Estimates from a network trained on simulations for possibly hypothetical materials (not first-principles results):

When LaV$_2$BrO$_9$ (P$\bar{4}$2m, No. 111) is calculated with ML-r²SCAN shifted to the HSE06 gap, the refractive index at long wavelengths is 2.0.
We ran ML-r²SCAN+rVV10 shifted to the HSE06 gap on C$_7$H$_6$BiMo$_2$N$_4$O$_7$ (P$\bar{1}$, No. 2) and found that its refractive index at long wavelengths is 2.1.
When AgVS$_2$ (P$\bar{6}$m2, No. 187) is calculated with ML-r²SCAN shifted to the HSE06 gap, the refractive index at long wavelengths is 4.0.
We ran ML-r²SCAN+rVV10 shifted to the HSE06 gap on B$_7$H$_{16}$C$_7$Br$_2$Cl$_2$ (P2$_1$/c, No. 14) and found that its refractive index at long wavelengths is 1.7.
When CaGaTaO$_5$ (C2/c, No. 15) is calculated with ML-r²SCAN shifted to the HSE06 gap, the refractive index at long wavelengths is 1.9.
When Cs2KRbGe2F12 (Fd-3) is calculated with ML-r²SCAN shifted to the HSE06 gap, the refractive index at long wavelengths is 1.43.
We ran ML-r²SCAN+rVV10 shifted to the HSE06 gap on Sb$_3$AsS$_6$ (P2$_1$/m, No. 11) and found that its refractive index at long wavelengths is 3.4.
When BaAgScSe$_3$ (P$\bar{4}$2m, No. 111) is calculated with ML-r²SCAN shifted to the HSE06 gap, the refractive index at long wavelengths is 2.6.
When InS$_3$ (Pc, No. 7) is calculated with ML-r²SCAN+rVV10 shifted to the HSE06 gap, the refractive index at long wavelengths is 2.5.
When Ba$_2$ScNpO$_6$ (C2/m, No. 12) is calculated with ML-r²SCAN shifted to the HSE06 gap, the refractive index at long wavelengths is 2.0.
We ran ML-r²SCAN+rVV10 shifted to the HSE06 gap on BaCa$_3$Te$_4$ (P6$_3$/mmc, No. 194) and found that its refractive index at long wavelengths is 2.4.
We ran ML-r²SCAN+rVV10 shifted to the HSE06 gap on CdH$_2$F$_2$ (C2/m, No. 12) and found that its refractive index at long wavelengths is 1.51.
When RbEr$_2$Al$_2$Cu$_2$Sb$_3$S$_9$ (R$\bar{3}$, No. 148) is calculated with ML-r²SCAN shifted to the HSE06 gap, the refractive index at long wavelengths is 2.7.
When La$_2$CdIn$_6$S$_{13}$ (P$\bar{3}$1c, No. 163) is calculated with ML-r²SCAN shifted to the HSE06 gap + spin-orbit coupling, the refractive index at long wavelengths is 2.5.
We ran ML-r²SCAN+U shifted to the HSE06 gap on Mn$_2$CoSbO$_6$ (P2$_1$/c, No. 14) and found that its refractive index at long wavelengths is 2.1.
When MgZn$_3$TeS$_3$ (Cmc2$_1$, No. 36) is calculated with ML-r²SCAN+rVV10 shifted to the HSE06 gap, the refractive index at long wavelengths is 2.3.